These calculated values have been blurred a little, so none is exact

α-quartz SiO2 (P3221), F on O's site
functional: approximate HSE06
(+/−) transition level above the valence band: 5.23 eV

4H-SiC (P63mc), Cl on C's site next to interstitial H
functional: approximate HSE06
remark: Cl_C–H_i(+4) may not be converged
(4+/2+) transition level above the valence band: 0.26 eV

theta-Al2O3 (#12), point defect N_O
functional: approximate HSE06
(0/−) acceptor level below the conduction band: 4.14 eV

zinc-blende Si0.5Ge0.5, C_Si–Sn_Ge complex, modeled as an ordered alloy
functional: approximate HSE06
remark: C_Si–Sn_Ge(0) can rearrange into a lower defect; C_Si(0) can rearrange into a lower defect; Sn_Ge(0) can rearrange into a lower defect
pairing energy (C_Si (q = 0) + Sn_Ge (q = 0) → (C_Si–Sn_Ge) (q = 0), positive if bound): 0.51 eV

monoclinic O2Zr (#14), migration of the Ti_Zr–V_Zr pair, monoclinic, charge state -4
functional: approximate r²SCAN
barrier to migration in the [0 0 1] direction: 2.83 eV

AlAs, interstitial zinc (Zn_i) diffusion, charge state +2
functional: approximate r²SCAN
migration energy (E_m) for three-dimensional transport: 0.7 eV

c-In2O3, N_O–Zr_In complex
functional: approximate HSE06
pairing energy (N_O (q = -1) + Zr_In (q = +1) → (N_O–Zr_In) (q = 0), positive if bound): 0.22 eV

romarchite (OSn), F_O–V_O complex
functional: approximate HSE06
pairing energy (F_O (q = +1) + V_O (q = 0) → (F_O–V_O) (q = +1), positive if bound): 0.06 eV